Surrogate-model predictions

| formula | space group | case | method | result |
|---|---|---|---|---|
| 2H-MoS2 | P63/mmc | Ti_Mo substitution beside S at a Mo site | estimated HSE06 | stabilization energy of the pair in S_Mo(0) + Ti_Mo(-1) → S_Mo–Ti_Mo(-1) 0.46 eV |
| α-quartz SiO2 | - | C_O-O_i complex | ML-estimated HSE06 | binding energy (positive if they attract) (C_O(0) + O_i(0) → C_O–O_i(0)) 4.55 eV |
| quartz-type GeO2 | - | Ag_Ge-N_O pair | ML-predicted HSE06 | defect-pair binding energy for Ag_Ge(0) + N_O(+2) → Ag_Ge–N_O(+2) 3.91 eV |
| antiferrodistortive SrTiO3 | - | C at an O site paired with a Mn_Sr substitution | estimated HSE06 | complex binding energy for total charge +2 1.51 eV |
| diamond cubic Si | Fd-3m | complex of one Al atom in place of a host Si atom and Pd substituting for Si at nearest-neighbour separation | ML-predicted HSE06 | pair binding energy at total charge -1 0.58 eV |
| monoclinic HfO2 | - | complex of I on the O site and a Ti atom occupying a Hf site | ML-predicted HSE06 | energy lowering upon pairing, I_O(+7) + Ti_Hf(0) → I_O–Ti_Hf(+7) 1.06 eV |
| Si2N2O | Cmc21 | O on the N sublattice as a nearest neighbour of a single Cl atom replacing N | ML-HSE06 | fixed-charge binding energy for Cl_N(0) + O_N(-1) → Cl_N–O_N(-1) 1.14 eV |
| 4H-carborundum | - | Au dopant on a C site neighboring a vanadium dopant on a Si site | ML-estimated HSE | E_bind for (Au_{C}–vanadium_{Si})^{0} formed from Au_{C}^{0} + vanadium_{Si}^{0} (positive if bound) 1.82 eV |
| zinc-blende InP | - | one Zr atom in place of a host In atom and C at a site normally held by P on neighbouring sites | estimated HSE06 | binding energy, neutral complex from neutral partners 1.77 eV |
| α-Al2O3 | - | Cl_O substitution paired with substitutional Mn on the Al sublattice | ML-predicted HSE06 | binding energy (positive if they attract) (Cl_O(+1) + Mn_Al(-2) → Cl_O–Mn_Al(-1)) 1.85 eV |
| zinc-blende GaSb | - | complex of carbon replacing an antimony atom and a hydrogen atom at an interstitial site | surrogate HSE06 | equilibrium binding energy at the conduction band's bottom 0.8 eV |
| BN | F-43m | Be_B-Mn_i pair | ML-estimated HSE06 | binding energy (positive if they attract) (Fermi level at mid-gap) 1.63 eV |
| diamond | - | Ba on C's site next to W on C's site | ML-estimated HSE06 | pair binding energy at total charge +1 5.52 eV |
| germanium | - | Te-on-Ge substitution next to P at a site normally held by Ge | estimated HSE06 | binding energy of the pair in charge state +2 -0.26 eV |
| bixbyite In2O3 | - | Ga_In substitution paired with a Na atom at an interstitial site | ML-estimated HSE06 | binding energy (positive if they attract) (Ga_In(0) + Na_i(+1) → Ga_In–Na_i(+1)) 0.23 eV |
| 2H-WS2 | - | C occupying one W site adjacent to the Al_W substitutional defect | ML-predicted HSE06 | charge-conserving binding energy for Al_W(-1) + C_W(0) → Al_W–C_W(-1) 0.56 eV |